Estimates for ideal, clean interfaces

surrogate r²SCAN+rVV10 run on NbB2(0001) on a CoSn(0001) substrate finished: work of separation (WoS) = 5.37 J/m²
surrogate r²SCAN+rVV10 run on Ni(001) on Ni2Si(101) (Co2Si structure) (remark: this method has passed no lab check, and failed one on pairs that react) finished: interfacial cleavage energy = 4.44 J/m²
surrogate r²SCAN+rVV10 run on F-43m GaP(100) on R-3m NaErS2(10-14) finished: work of separation (WoS) = 0.87 J/m²
surrogate r²SCAN+rVV10 run on Pm-3m VTc(110) on Pm-3m Sc3InN(110) finished: work of separation (WoS) = 2.69 J/m²
surrogate r²SCAN+rVV10 run on TiW(100) [bcc (100)] on an YCu5(10-10) substrate finished: work of separation (WoS) = 3.4 J/m²
surrogate r²SCAN+rVV10 run on TiSi(001) on a HoMg(100) substrate finished: work of separation (WoS) = 2.67 J/m²
surrogate r²SCAN+rVV10 run on Im-3m W(110) on Fm-3m NiSi2(110) finished: work of separation (WoS) = 4.38 J/m²
surrogate r²SCAN+rVV10 run on InGaAs2(001) [zincblende (100)] on an InN(10-10) substrate finished: work of separation (WoS) = 1.54 J/m²
surrogate r²SCAN+rVV10 run on CuPd(110) on TaC(110) (remark: this method has passed no lab check, and failed one on pairs that react) finished: interfacial cleavage energy = 3.96 J/m²
surrogate r²SCAN+rVV10 run on Mg2Si(111) on an AlAs(110) substrate finished: work of separation (WoS) = 0.77 J/m²
surrogate r²SCAN+rVV10 run on RuAl(110) on C54-structured TiSi2(010) (remark: this method has passed no lab check, and failed one on pairs that react) finished: interfacial cleavage energy = 4.33 J/m²
surrogate r²SCAN+rVV10 run on TaGe2(10-11) on a ZrTe(10-11) substrate finished: work of separation (WoS) = 2.52 J/m²
surrogate r²SCAN+rVV10 run on Cu(100) on a NiMnSb(111) substrate finished: work of separation (WoS) = 2.83 J/m²
surrogate r²SCAN+rVV10 run on NbC(100) on a CuS2(100) substrate finished: work of separation (WoS) = 1.21 J/m²
surrogate r²SCAN+rVV10 run on ThTe(110) on a GaAs(110) substrate (remark: this method failed a lab check: work of separation) finished: work of separation (WoS) = 1.55 J/m²
surrogate r²SCAN+rVV10 run on SrSe(100) on a RbLaS2(10-14) substrate finished: work of separation (WoS) = 0.91 J/m²
surrogate r²SCAN+rVV10 run on I-42m V3S(101) on Pm-3m Fe4N(111) finished: work of separation (WoS) = 4.23 J/m²
surrogate r²SCAN+rVV10 run on FeNi(100) on a K2HgO2(110) substrate (remark: this method failed a lab check: work of separation) finished: work of separation (WoS) = 2.36 J/m²
surrogate r²SCAN+rVV10 run on Pd2Si(11-21) on a PrHg(111) substrate finished: work of separation (WoS) = 2.47 J/m²
surrogate r²SCAN+rVV10 run on P63/mmc NiAs(10-10) on Pnma YF3(010) (remark: this method failed a lab check: work of separation) finished: work of separation (WoS) = 0.27 J/m²
surrogate r²SCAN+rVV10 run on Ta(110) on Mo5Si3(101) (remark: this method has passed no lab check, and failed one on pairs that react) finished: interfacial cleavage energy = 4.76 J/m²
surrogate r²SCAN+rVV10 run on NbGe2(10-10) on a ThTe(110) substrate finished: work of separation (WoS) = 2.25 J/m²
surrogate r²SCAN+rVV10 run on Re(0001) on Li3PO4(010) (remark: this method failed a lab check: a work of adhesion's change between two substrates) finished: interfacial cleavage energy = 0.69 J/m²
surrogate r²SCAN+rVV10 run on HoRh(110) on a NaF(100) substrate (remark: this method failed a lab check: work of separation) finished: work of separation (WoS) = 0.75 J/m²